Surrogate-model predictions

## MoN(112̄0)/monoclinic MoO₂(101̄)
surrogate r²SCAN+rVV10 results
interface separation energy: 3 J m⁻²

## Mg(0001)/SrTl(100)
surrogate r²SCAN+rVV10 results
interface separation energy: 1.45 J m⁻²

## Fm-3m CoSi2(110) on Fd-3m YIr2(110)
surrogate r²SCAN+rVV10 results
interface separation energy: 4.5 J m⁻²

## YPd₃(111)/AuZn(111)
surrogate r²SCAN+rVV10 results
interface separation energy: 2.72 J m⁻²